# A fitted model's guesses for real and hypothetical materials

According to ML-r²SCAN, LaPdP (space group P63/mmc) has a vibrational free energy (50 K) of 27 meV/atom.

At the ML-r²SCAN level, SrIrSi3 (space group I4mm) shows a vibrational free energy (50 K) of 38 meV/atom.

According to ML-r²SCAN, PbNiF6 (space group R-3) has a vibrational free energy (50 K) of 48 meV/atom.

According to ML-r²SCAN, CoZn2F8 (space group C2/m, No. 12) has a vibrational free energy (50 K) of 55 meV/atom.

At the ML-r2SCAN+U level, BaAg2CuV2O8 (space group P-1) shows a vibrational free energy (50 K) of 59 meV/atom.

According to ML-r²SCAN, CaAgScSe3 (space group P21/m) has a vibrational free energy (50 K) of 25 meV/atom.

At the ML-r²SCAN level, Mg(AsF6)F (space group Imma) shows a vibrational free energy (50 K) of 64 meV/atom.

At the ML-r²SCAN level, C6H12N10O3 (space group P-1, No. 2) shows a vibrational free energy (50 K) of 202 meV/atom.

According to ML-r²SCAN, Ba2GeSi3O10 (space group P21/m, No. 11) has a vibrational free energy (50 K) of 83 meV/atom.

At the ML-r²SCAN level, Rb2Ca3Y2TiO11 (space group C2, No. 5) shows a vibrational free energy (50 K) of 56 meV/atom.

At the ML-r2SCAN+U level, ZnMnPb2O6 (space group C2/c, No. 15) shows a vibrational free energy (50 K) of 55 meV/atom.

According to ML-r²SCAN, AgSnP2S6 (space group Fdd2, No. 43) has a vibrational free energy (50 K) of 42 meV/atom.

At the ML-r²SCAN level, SrSeO4 (space group I41/a, No. 88) shows a vibrational free energy (50 K) of 70 meV/atom.

According to ML-r2SCAN+rVV10, Y(Se2)4 (space group P2/m, No. 10) has a vibrational free energy (50 K) of 24 meV/atom.

According to ML-r²SCAN, Ac5Ge2As12 (space group C2/m, No. 12) has a vibrational free energy (50 K) of 23 meV/atom.

According to ML-r2SCAN+U, Cs3CrCdIrF13 (space group P212121, No. 19) has a vibrational free energy (50 K) of 44 meV/atom.

According to ML-r2SCAN+U, SrMnAs2O7 (space group P21/c, No. 14) has a vibrational free energy (50 K) of 70 meV/atom.

At the ML-r²SCAN level, CaIn2Ga3 (space group Cmcm) shows a vibrational free energy (50 K) of 19 meV/atom.

According to ML-r2SCAN+U, Fe2Yb2Nb7 (space group Fd-3m, No. 227) has a vibrational free energy (50 K) of 26 meV/atom.

According to ML-r²SCAN, ScAl8N9 (space group P6422, No. 181) has a vibrational free energy (50 K) of 95 meV/atom.

At the ML-r²SCAN level, Cu2SiO4 (space group R-3, No. 148) shows a vibrational free energy (50 K) of 80 meV/atom.

According to ML-r²SCAN, NaInO2 (space group I41/amd, No. 141) has a vibrational free energy (50 K) of 54 meV/atom.

According to ML-r²SCAN, KGdP4O12 (space group C2/c) has a vibrational free energy (50 K) of 94 meV/atom.

According to ML-r²SCAN, Y2ReAl3 (space group R-3m) has a vibrational free energy (50 K) of 36 meV/atom.

At the ML-r2SCAN+rVV10 level, Cd4Te2SeO (space group I-42m, No. 121) shows a vibrational free energy (50 K) of 24 meV/atom.

According to ML-r2SCAN+rVV10, CuGa2RhS5 (space group Cmc21) has a vibrational free energy (50 K) of 43 meV/atom.

At the ML-r²SCAN level, Hf2N (space group P42/mnm, No. 136) shows a vibrational free energy (50 K) of 48 meV/atom.

At the ML-r2SCAN+rVV10 level, Ba2Mg2As3 (space group C2/m, No. 12) shows a vibrational free energy (50 K) of 27 meV/atom.

According to ML-r2SCAN+rVV10, La27In3Te14S28 (space group P21/c, No. 14) has a vibrational free energy (50 K) of 26 meV/atom.

At the ML-r²SCAN level, ZrGe3Ru4Rh (space group Pnma, No. 62) shows a vibrational free energy (50 K) of 33 meV/atom.

According to ML-r2SCAN+rVV10, FeAsTe (space group Imm2) has a vibrational free energy (50 K) of 36 meV/atom.

According to ML-r²SCAN, LaAuSn (space group P63mc, No. 186) has a vibrational free energy (50 K) of 16 meV/atom.